A fitted model's guesses for known or invented materials (not first-principles results).

When the (211) surface plane of LuBO$_3$ [Pnma] (from the bulk band edges) is calculated with ML-DFT-HSE06, the ionisation energy is 7.70 eV.

When the (001) surface plane of Y$_2$Te$_3$ [P2$_1$/m] (from the bulk band edges) is calculated with ML-r²SCAN+rVV10, the ionisation energy is 5.37 eV.

When the (10$\bar{1}$) surface plane of BaScCuTe$_3$ [P2$_1$/m] (from the bulk band edges) is calculated with ML-r²SCAN+rVV10, the ionisation energy is 3.22 eV.

When the (130) surface plane of BaBi$_2$O$_4$ [Pbcm] (from the bulk band edges) is calculated with ML-DFT-r2SCAN, the ionisation energy is 4.98 eV.